Ni2Ga3 on N-terminated diamond(110) was studied in ML-r²SCAN, where its specific interface energy γ_i equals 5.07 J/m^2.
The (100) facet of sodium lanthanum uranium nitride (Na₃LaU₂N₆) [C2/m, no. 12] was studied in ML-r²SCAN, where its valence band maximum below the vacuum level equals 2.68 eV.
Within ML-r²SCAN, C₁₂H₂₀O₂ [P2₁, no. 4] (remark: without LO-TO splitting) is found to have a maximum zone-center phonon frequency (no LO-TO splitting) of 3171 cm-1.
Within ML-r2SCAN+D4, the (0001) surface of PtBi [R-3m] is found to have a workfunction of 4.00 eV.
Within ML-r²SCAN, amorphous Si67Mg25Sc8 oxynitride with 30% N (remark: a learned potential made the glass) is found to have an E_form of -2.36 eV/atom.
Within ML-r2SCAN with hybrid band edges, a-Pr₀.₆Si₀.₄S₁.₇ in contact with gallium nitride (remark: a learned potential made the glass; this method failed a lab check; 4f levels left out) is found to have a conduction band offset (Pr₀.₆Si₀.₄S₁.₇ relative to GaN) of 1.57 eV.
Within ML-HSE06, Lu₇ThGa₅Re₂OsB₃₂ [Pm, no. 6] is found to have a formation energy of -0.50 eV/atom.
lanthanum cobalt arsenide (La₂CoAs₄) [Pm, no. 6] was studied in ML-r²SCAN (remark: without LO-TO splitting), where its maximum zone-center phonon frequency (no LO-TO splitting) equals 259 cm-1.